Surrogate-model predictions

Within ML-hybrid DFT (HSE06), a pair made of a substitutional Y impurity at the Zn site and a substitutional Si impurity at the O site in O1 Zn1 is found to have a binding energy of the complex (Si_O^{+4} + Y_Zn^{+1} → (Si_O–Y_Zn)^{+5}, positive means attraction) of -1.21 eV.
Vacancy-assisted diffusion of substitutional Sr on Nb sites in Nb was studied in ML-DFT (r2SCAN), where its migration barrier equals 1.33 eV.
Within ML-predicted hybrid DFT (HSE06), a pair made of a substitutional Na impurity at the Mo site and a substitutional Al impurity at the Mo site in 2H-MoS2 (remark: shallow levels aren't counted) is found to have a (−2/−3) CTL above the VBM of 0.84 eV.
Within ML-hybrid DFT (HSE06), a pair made of a Si-on-C antisite defect and a substitutional Mg impurity at the Si site in 4H-SiC is found to have a binding energy of the complex (Mg_Si^{+1} + Si_C^{+1} + h⁺ → (Mg_Si–Si_C)^{+3}, positive means attraction) of 2.82 eV.
A pair made of a native O interstitial and a substitutional Cd impurity at the Ga site in monoclinic Ga2O3 was studied in ML-estimated hybrid DFT (HSE06), where its binding energy of the complex (Cd_Ga^{+1} + O_i^{+1} → (Cd_Ga–O_i)^{+2}, positive means attraction) equals 0.39 eV.
Within ML-estimated hybrid DFT (HSE06), a pair made of a substitutional W impurity at the Zr site and a substitutional Sc impurity at the Zr site in monoclinic ZrO2 is found to have a binding energy of the complex (Sc_Zr^{-1} + W_Zr^{+2} → (Sc_Zr–W_Zr)^{+1}, positive means attraction) of 0.55 eV.
W_i diffusion in Cd1 Te1 (q=+2) was studied in surrogate DFT (r2SCAN), where its migration barrier equals 0.91 eV.
Zr migration by the interstitial mechanism in SiGe (F-43m) (ordered zinc-blende, charge +2) was studied in ML-estimated DFT (r2SCAN), where its migration barrier equals 1.91 eV.
Ti migration by the interstitial mechanism in AlN (P63mc) (wurtzite, charge +3) was studied in ML-hybrid DFT (HSE06), where its migration barrier equals 2.09 eV.
Within ML-estimated hybrid DFT (HSE06), Cd migration by the vacancy mechanism in GaN (P63mc) (wurtzite, on Ga's site, paired with a vacancy of Ga, charge -4) is found to have a migration barrier of 2.28 eV.
A pair made of a substitutional W impurity at the Hf site and a substitutional Sn impurity at the Si site in zircon-type HfSiO4 was studied in surrogate hybrid DFT (HSE06) (remark: shallow levels aren't counted), where its (−4/−5) CTL above the VBM equals 7.07 eV.
A pair made of a substitutional Hf impurity at the Ge site and a substitutional B impurity at the Ge site in alpha-quartz GeO2 was studied in ML-estimated hybrid DFT (HSE06) (remark: shallow levels aren't counted), where its (+1/0) CTL above the VBM equals 0.79 eV.